Approximate values: calculated results with some random noise added.

Modelling P21/c La2SiO5(010) on I41/a CaZnF4(101) with approximate r2SCAN+rVV10 with HSE06 band edges, one finds that the conduction offset (film less substrate) is 0.71 eV.
If approximate r2SCAN+rVV10 with HSE06 band edges is used for cubic GaN(100) deposited on cubic BaTe(100), the resulting conduction offset (film less substrate) is 0.44 eV.
Within the approximate r2SCAN+rVV10 with HSE06 band edges approximation, the conduction offset (film less substrate) for monoclinic HfSe3(001) deposited on cubic Si(110) takes the value -0.28 eV.
What does approximate r2SCAN+rVV10 with HSE06 band edges give for the conduction offset (film less substrate) of P-3m1 Mg3Sb2(0001) on P21/m Y2S3(10-1)? about 0.35 eV.
